| formula | space group | case | method | result |
|---|---|---|---|---|
| (10$\bar{1}$3)-oriented PdReN$_2$ surface | P$\bar{6}$m2, #187 | - | ML-RPBE | adsorption energy of C by RPBE 1.9 eV |
| (11$\bar{2}$0)-oriented Sr$_2$FeInO$_5$ surface | R3m, #160 | - | an ML model of the study of adsorption in HSE06+D4 (starting from r2SCAN's structures) | adsorption energy of H by HSE06+D4 -1.1 eV |
| Ir2W3O12 | Cmm2 | (010) surface | ML-RPBE | adsorption energy of N by RPBE -0.1 eV |
| Mg8IrAu7Sn8 | F-43m | (111) surface | an ML model of the study of adsorption in HSE06+D4 (starting from r2SCAN's structures) | adsorption energy of CO by HSE06+D4 -1.5 eV |
| (012)-oriented Co<sub>3</sub>HoO<sub>6</sub> surface | C2/m | - | ML-RPBE | adsorption energy of O by RPBE 2.0 eV |
| LaMo2In3 | Cmcm | (131) surface | an ML model of the study of adsorption in HSE06 (starting from r2SCAN's structures) | adsorption energy of S by HSE06 -2.5 eV |
| (101)-oriented MnB$_4$ surface | Pnnm, #58 | - | ML-RPBE | adsorption energy of O by RPBE -0.7 eV |
| (211)-oriented LaTe surface | Fm$\bar{3}$m, #225 | - | ML-RPBE | adsorption energy of O by RPBE -1.8 eV |
| (001)-oriented Fe$_4$Ge$_2$B surface | I4/mcm, #140 | - | ML-r2SCAN | adsorption energy of H by r2SCAN -0.2 eV |
| (023)-oriented BiAuMn surface | C2/m, #12 | - | ML-r2SCAN | adsorption energy of S by r2SCAN -0.8 eV |
| (021)-oriented Fe$_6$AlGe surface | Pmmn, #59 | - | ML-RPBE | adsorption energy of S by RPBE -1.9 eV |
| (100)-oriented Y$_3$Co$_3$Ga$_8$ surface | Immm, #71 | - | ML-RPBE | adsorption energy of O by RPBE -1.6 eV |